Estimated by a model fitted to DFT

Fm-3m Cu(100) on I4/mmm Hf3Te2(001) by ML-estimated r2SCAN+rVV10 → ideal work of separation 1.1 J/m^2